Surrogate-model predictions

ML-estimated HSE06 gives a complex of a Ga_C substitution and an O_C substitution in C (space group Fd-3m) an energy released by the reaction Ga_C(-1) + O_C(+1) → Ga_C–O_C(0) of 4.22 eV.

ML-HSE06 gives the F_S-Na_i pair in bulk 2H-WS2 a binding energy (positive if they attract) (F_S(+1) + Na_i(+1) → F_S–Na_i(+2)) of -0.41 eV.

ML-estimated HSE06 predicts that the Ge monovacancy directly beside one Ni atom in an interstitial position in quartz-type GeO2 has a binding energy (positive if they attract) (v_Ge(-4) + Ni_i(0) → v_Ge–Ni_i(-4)) of 2.08 eV.

ML-estimated HSE06 gives the Ta_Al substitutional defect next to one Ge atom in place of a host Al atom in wurtzite AlN (space group P63mc) an energy lowering upon pairing, Ge_Al(-1) + Ta_Al(0) → Ge_Al–Ta_Al(-1) of 1.22 eV.